| compound | symmetry | case | theory | result |
|---|---|---|---|---|
| ZnCoCr4O8 | F-43m | - | ML-r²SCAN+U and HSE06 | sub-bandgap reflectance 0.129 |
| HgLaClSe2S | Cmcm | - | ML-r²SCAN+rVV10 | effective hole mass along the crystallographic c axis 1.79 mₑ |
| orthorhombic zinc monoantimonide (ZnSb) | Pbca, no. 61 | (010) facet, from the bulk band edges | ML-HSE06 | conduction band minimum below the vacuum level 3.90 eV |
| rhombohedral HgSbAsAu | R3m, no. 160 | - | ML-r2SCAN | unscreened free-carrier plasma energy ħω_p 4.61 eV |
| cubic Zn2PdTi | F-43m, no. 216 | - | ML-r2SCAN | C12 142 GPa |
| Pt5Ni6 | Immm | - | ML-r2SCAN | imaginary part of the dielectric constant due to interband transitions at 1.5 eV 32.2 |
| orthorhombic Ni12Zn6La8Ca3 | C222_1, no. 20 | - | ML-r2SCAN | v_m 2.03 km s⁻¹ |
| trigonal ZrCaTeO6 | P312, no. 149 | - | ML-r2SCAN | (k_t²)_max 0.15 % |